Estimates from a network trained on simulations for possibly hypothetical materials (not simulated directly):

[ML-r²SCAN+rVV10] Na3LaU2Se6 [C2/m]: shear modulus G = 26 GPa
[ML-r²SCAN] Rb4Cu2BiAs3F26 [P1, No. 1]: shear modulus G = 8 GPa
[ML-r²SCAN] HoInSn intermetallic [Cmcm, No. 63]: shear modulus G = 37 GPa
[ML-r²SCAN] Y2Ga4Co4SiAg2 [P2_1/m, No. 11]: shear modulus G = 49 GPa